Machine-learning estimates, not calculations

{"formula": "Ta(110)/B-terminated MoB2(0001) (rhombohedral MoB2 type) stack", "xc": "ML-predicted r²SCAN+rVV10", "remark": "this method has passed no lab check, and failed one on pairs that react", "ideal work of separation (W_sep) [J m-2]": 6.12}
{"formula": "cubic ScPt3(100)/rhombohedral AgScO2(0001) stack", "xc": "ML-predicted r²SCAN+rVV10", "remark": "this method failed a lab check: work of separation", "separation work [J m-2]": 2.24}
{"formula": "W(100) (Im-3m)/hexagonal MoC(10-10) stack", "xc": "ML-predicted r²SCAN+rVV10", "separation work [J m-2]": 5.95}
{"formula": "TaN(10-10) (P-6m2)/cubic NiMnSb(110) stack", "xc": "ML-predicted r²SCAN+rVV10", "separation work [J m-2]": 1.73}
{"formula": "tetragonal IrO2(100)/cubic Nb3Sn(100) stack", "xc": "ML-predicted r²SCAN+rVV10", "separation work [J m-2]": 5.09}
{"formula": "hexagonal MoN(10-10)/tetragonal AgAlS2(101) stack", "xc": "ML-predicted r²SCAN+rVV10", "remark": "this method failed a lab check: work of separation", "separation work [J m-2]": 1.48}
{"formula": "cubic Mo3Ga(110)/hexagonal NbAu2(10-11) stack", "xc": "ML-predicted r²SCAN+rVV10", "separation work [J m-2]": 4.06}
{"formula": "tetragonal TiAl3(101)/cubic BaO(100) stack", "xc": "ML-predicted r²SCAN+rVV10", "remark": "this method failed a lab check: work of separation", "separation work [J m-2]": 1.15}
{"formula": "cubic ZrC(100)/tetragonal Co2B(110) stack", "xc": "ML-predicted r²SCAN+rVV10", "separation work [J m-2]": 4.28}
{"formula": "tetragonal Mo5Si3(100)/cubic TbTe(100) stack", "xc": "ML-predicted r²SCAN+rVV10", "separation work [J m-2]": 2.09}
{"formula": "P63/m Ti3Se4(10-10) on R-3m PtCoO2(11-20)", "xc": "ML-predicted r²SCAN+rVV10", "separation work [J m-2]": 2.09}
{"formula": "tetragonal PtS(100)/rhombohedral RbDyS2(0001) stack", "xc": "ML-predicted r²SCAN+rVV10", "separation work [J m-2]": 0.75}
{"formula": "cubic CrN(100)/orthorhombic KO(010) stack", "xc": "ML-predicted r²SCAN+rVV10", "separation work [J m-2]": 0.6}
{"formula": "tetragonal Sr4P2O(001)/hexagonal AlN(10-10) stack", "xc": "ML-predicted r²SCAN+rVV10", "separation work [J m-2]": 2.07}
{"formula": "cubic ScS(100)/rhombohedral Bi2Te3(0001) stack", "xc": "ML-predicted r²SCAN+rVV10", "remark": "this method failed a lab check: work of separation", "separation work [J m-2]": 0.7}
{"formula": "P-3m1 Ta2C(01-11) on Pm-3m NiAl(110)", "xc": "ML-predicted r²SCAN+rVV10", "separation work [J m-2]": 3.32}
{"formula": "cubic SrMg(110)/tetragonal MoSi2(101) stack", "xc": "ML-predicted r²SCAN+rVV10", "separation work [J m-2]": 2.14}
{"formula": "tetragonal La2BiO2(101)/cubic Ge(110) stack", "xc": "ML-predicted r²SCAN+rVV10", "remark": "this method failed a lab check: work of separation", "separation work [J m-2]": 1.29}
{"formula": "orthorhombic TaB(010)/cubic TaC(100) stack", "xc": "ML-predicted r²SCAN+rVV10", "separation work [J m-2]": 6.14}
{"formula": "rhombohedral Bi(0001)/cubic Nb(110) stack", "xc": "ML-predicted r²SCAN+rVV10", "separation work [J m-2]": 1.47}
{"formula": "cubic Rh(111)/cubic CsH(100) stack", "xc": "ML-predicted r²SCAN+rVV10", "remark": "this method failed a lab check: work of separation", "separation work [J m-2]": 1.5}
{"formula": "W(110) (Im-3m)/tetragonal MgGeP2(110) stack", "xc": "ML-predicted r²SCAN+rVV10", "remark": "this method failed a lab check: work of separation", "separation work [J m-2]": 3.04}
{"formula": "tetragonal FePd(101)/tetragonal NbAs(001) stack", "xc": "ML-predicted r²SCAN+rVV10", "separation work [J m-2]": 3.84}
{"formula": "Ca(001)/VB(111) (CrB type) stack", "xc": "ML-predicted r²SCAN+rVV10", "remark": "this method has passed no lab check, and failed one on pairs that react", "ideal work of separation (W_sep) [J m-2]": 2.19}
{"formula": "cubic VN(100)/orthorhombic ScSi(010) stack", "xc": "ML-predicted r²SCAN+rVV10", "separation work [J m-2]": 2.06}
{"formula": "orthorhombic CaPtO3(110)/cubic Ca2Nb2O7(110) stack", "xc": "ML-predicted r²SCAN+rVV10", "separation work [J m-2]": 1.12}
{"formula": "cubic Rb2S(110)/tetragonal NiF2(110) stack", "xc": "ML-predicted r²SCAN+rVV10", "separation work [J m-2]": 0.65}
{"formula": "Pnma Pd3B(001) on Pm-3m HoTl(100)", "xc": "ML-predicted r²SCAN+rVV10", "separation work [J m-2]": 3.63}
{"formula": "P63/mmc Nb4AlC3(0001) on R-3m KDyS2(0001)", "xc": "ML-predicted r²SCAN+rVV10", "remark": "this method failed a lab check: work of separation", "separation work [J m-2]": 0.4}
{"formula": "CuPd(110)/CaTiO3(100) (orthorhombic perovskite type) stack", "xc": "ML-predicted r²SCAN+rVV10", "remark": "this method failed a lab check: a work of adhesion's change between two substrates", "ideal work of separation (W_sep) [J m-2]": 1.09}
{"formula": "cubic MgIn2S4(100)/tetragonal CaZnF4(001) stack", "xc": "ML-predicted r²SCAN+rVV10", "separation work [J m-2]": 0.45}
{"formula": "I41/amd YSi2(103) on P42/mnm GeO2(100)", "xc": "ML-predicted r²SCAN+rVV10", "remark": "this method failed a lab check: work of separation", "separation work [J m-2]": 0.94}